Surrogate-model predictions

| crystal | functional | remark | separation work [J m⁻²] |
|---|---|---|---|
| cubic PdCu₃(110)/orthorhombic BeSiN₂(010) interface | ML-r2SCAN+rVV10 | this method failed a lab check: work of separation | 2.1 |
| cubic PtP₂(100)/cubic ZnFe₂O₄(100) interface | ML-r2SCAN+rVV10 | - | 2.3 |
| tetragonal HfH₂(101)/cubic TbZn(110) interface | ML-r2SCAN+rVV10 | - | 2.2 |
| cubic LaPb₃(111)/cubic V₃Sn(111) interface | ML-r2SCAN+rVV10 | - | 2.4 |
| cubic TiC(100)/cubic Ca₄Al₆O₁₃(100) interface | ML-r2SCAN+rVV10 | this method failed a lab check: work of separation | 1.7 |
| cubic LiGa(111)/cubic TiN(100) interface | ML-r2SCAN+rVV10 | - | 1.2 |
| hexagonal Zr₅Ge₃(101̄0)/tetragonal Ti₅Se₄(100) interface | ML-r2SCAN+rVV10 | - | 1.7 |
| orthorhombic VB(111)/hexagonal KSnAs(101̄0) interface | ML-r2SCAN+rVV10 | this method failed a lab check: work of separation | 1.4 |
| orthorhombic InGaN₂(100) [wurtzite (11-20)]/cubic Ge(110) interface | ML-r2SCAN+rVV10 | - | 1.7 |
| cubic Pt(100)/cubic SnF₃(100) interface | ML-r2SCAN+rVV10 | this method failed a lab check: work of separation | 0.5 |
| P6222 NbGe2(10-10) on P-421m AgYTe2(100) | ML-r2SCAN+rVV10 | this method failed a lab check: work of separation | 1.1 |
| Pm-3m SrTl(100) on I41/amd Sn(110) | ML-r2SCAN+rVV10 | - | 1.7 |
| orthorhombic Bi₂MoO₆(100)/tetragonal Sr₂TiO₄(001) interface | ML-r2SCAN+rVV10 | - | 0.9 |
| cubic LiGa(111)/cubic NbC(100) interface | ML-r2SCAN+rVV10 | - | 1.3 |
| Fm-3m Co(111) on P63/mmc Ti3AlC2(0001) | ML-r2SCAN+rVV10 | - | 4.9 |
| cubic Na₂S(111)/orthorhombic CaTiO₃(010) interface | ML-r2SCAN+rVV10 | - | 1 |